A fitted model's guesses for materials that may not exist

crystal  space group  case  theory  remark  result
Ag2BaS2(0001) (P-3m1) covered by ZrO2(111) (Fm-3m)  -  -  ML-r2SCAN+rVV10 with HSE06 band edges  -  valence band discontinuity ΔE_v (positive if higher in the film) -2.60 eV
hexagonal lanthanum copper germanide (LaCuGe)  P6_3/mmc  (0001) facet  ML-RPBE  -  RPBE-calculated nitrogen adsorption energy ΔE_N* -0.82 eV
In0.6875Al0.3125As0.6875Sb0.3125/In0.6875Ga0.3125As0.75Sb0.25 heterojunction, pseudomorphic on InAs0.5P0.5(001)  -  -  ML-HSE06 + SOC  this method failed a lab check  valence band discontinuity ΔE_v (positive if higher in the first layer) -0.05 eV
monoclinic Cu3Ga4GdS4O4  P2_1/c  -  ML-r2SCAN, quasi-harmonic to first order  -  r2SCAN-calculated average linear thermal expansivity at T = 300 K 8.8 ppm/K
amorphous Sb oxynitride with 17% N  -  -  ML-HSE06  a learned potential made the glass  estimated band gap (tail states included) 2.83 eV
orthorhombic YScPdPt intermetallic  Imm2  -  ML-r²SCAN  -  formation energy -1.08 eV atom⁻¹
InAs/In0.5Al0.5As0.5P0.5 heterojunction, pseudomorphic on Al0.9375Ga0.0625As(001)  -  -  ML-HSE06 + SOC  this method failed a lab check  valence band discontinuity ΔE_v (positive if higher in the first layer) 0.72 eV
orthorhombic VAlNbZr2Ge3  Fmm2  -  ML-HSE06  -  estimated band gap 0.00 eV
MgO(100) (Fm-3m) covered by LaCuOS(102) (P4/nmm)  -  -  ML-r2SCAN+rVV10 with HSE06 band edges  -  valence band discontinuity ΔE_v (positive if higher in the film) 2.22 eV
cubic Nb11W5 intermetallic  Pm-3m  -  ML-r²SCAN  -  mean linear CTE at 300 K 6.3 ppm/K
orthorhombic barium iron oxide (Ba2FeO3)  Immm  (001) facet, from the bulk band edges  ML-r²SCAN  -  ionization potential (IP) 1.96 eV
La4LuBiV6O24  C2  -  ML-r²SCAN  without LO-TO splitting  ω_max(Γ) 909 cm⁻¹
monolayer GeS on V(110)  -  -  ML-r2SCAN+rVV10 with HSE06 band edges  this method failed a lab check  electron barrier height 1.19 eV
amorphous Al43Zr24Hf21La12 oxide  -  -  ML-r2SCAN+rVV10  a learned potential made the glass  formation energy -3.53 eV atom⁻¹
La-terminated La2SiO5(010)–Pt(001) interface  -  -  ML-r2SCAN+rVV10  this method failed a lab check  interface separation energy 1.18 J/m2
rhombohedral barium strontium dysprosium oxide (BaSrDy4O8)  R3  -  ML-HSE06  -  high-frequency dielectric constant ε_∞ 3.68